Hf6FeB3Mo2 (P4/mmm) was studied in ML-r²SCAN, where its interband contribution to ε2 at 1.25 eV equals 27.7.
Within ML-r²SCAN, CuGd3Ge2Mg3 (P3m1) is found to have an interband contribution to ε2 at 1.25 eV of 22.9.
Within ML-r²SCAN, SrIr2Al3 (C2/m) is found to have an interband contribution to ε2 at 1.25 eV of 31.1.
Within ML-r²SCAN, CGe6Lu10 (P-31m) is found to have an interband contribution to ε2 at 1.25 eV of 18.8.
CuInZr (Pmm2) was studied in ML-r²SCAN, where its interband contribution to ε2 at 1.25 eV equals 24.8.
Within ML-r²SCAN, O8Sc4TbY2 (C2) is found to have an interband contribution to ε2 at 1.25 eV of 5.71.
Pd3RhSc4 (P4/mmm) was studied in ML-r²SCAN, where its interband contribution to ε2 at 1.25 eV equals 10.5.
CaRh2Al5 (Immm) was studied in ML-r²SCAN, where its interband contribution to ε2 at 1.25 eV equals 28.6.
Within ML-r²SCAN, Y3Pt4In4 (I-43m) is found to have an interband contribution to ε2 at 1.25 eV of 26.5.
Ag2Pd17Sb3Si3 (P-1) was studied in ML-r²SCAN, where its interband contribution to ε2 at 1.25 eV equals 30.8.
Ti6Co2Zn (Immm) was studied in ML-r²SCAN, where its interband contribution to ε2 at 1.25 eV equals 38.4.
Within ML-r²SCAN, Ag3Ba3Ga4Sn4 (Pmmn) is found to have an interband contribution to ε2 at 1.25 eV of 24.6.
Within ML-r²SCAN, Ru2Sc2Zn (Immm) is found to have an interband contribution to ε2 at 1.25 eV of 28.3.
Within ML-r²SCAN, Sc3Cu2Li (P4/mmm) is found to have an interband contribution to ε2 at 1.25 eV of 12.0.
Co3Cu9Fe6Ni4Ta3 (C2) was studied in ML-r²SCAN, where its interband contribution to ε2 at 1.25 eV equals 38.8.
Within ML-r²SCAN, Nb2PtRu2 (P4/mbm) is found to have an interband contribution to ε2 at 1.25 eV of 37.8.
Within ML-r²SCAN, CaNi5Zn (I-4m2) is found to have an interband contribution to ε2 at 1.25 eV of 35.6.
Within ML-r²SCAN, As2Bi2Ga6La6Pd3 (Pn-3) is found to have an interband contribution to ε2 at 1.25 eV of 24.2.
AuMnPTi (P4/nmm) was studied in ML-r2SCAN+rVV10, where its interband contribution to ε2 at 1.25 eV equals 28.1.
Within ML-r²SCAN, Co4Cu4Nb2NiPd2 (P3m1) is found to have an interband contribution to ε2 at 1.25 eV of 42.4.
MnNb6W (I4/mmm) was studied in ML-r²SCAN, where its interband contribution to ε2 at 1.25 eV equals 41.1.
Within ML-r²SCAN, Al15Ag13Pd26 (Pa-3) is found to have an interband contribution to ε2 at 1.25 eV of 19.6.
Cr3NbS8 (Cm) was studied in ML-r2SCAN+rVV10, where its interband contribution to ε2 at 1.25 eV equals 6.5.
CuLu3Sc2Sn (I4/mmm) was studied in ML-r²SCAN, where its interband contribution to ε2 at 1.25 eV equals 25.0.